ML estimates (not calculations):

formula & symmetry & method & result \\
\hline
CoNi7 & Fm-3m & ML-r²SCAN & stiffness matrix element C$_{44}$ 150 GPa \\
La$_{2}$YTiAl$_{5}$O$_{14}$ & No. 150 & ML-r²SCAN & predicted dE_g^dir/d ln V -2.9 eV \\
Hf$_{3}$Ni$_{4}$Te$_{4}$ & No. 121 & ML-r2SCAN shifted to the HSE06 gap & n(E ⊥ c) at 589 nm 4.7 \\
KNaBeS$_{2}$ & No. 132 & ML-HSE & bandgap calculated with spin–orbit coupling (SOC) 4.0 eV \\
Ti4CSb2P & P-3m1 & ML-r²SCAN & E$_{coh}$ 5.2 eV per atom \\
Ca3ZnFe3CuGe & Cm & ML-r²SCAN & mean imaginary part of the interband dielectric function from 800 to 2500 nm 33 \\
Zr2GaGe3 & Pn-3m & ML-r²SCAN & Young's modulus (Y) 173 GPa \\
AgBPO$_{4}$F & No. 193 & ML-r2SCAN shifted to the HSE06 gap & n at 589 nm 1.6 \\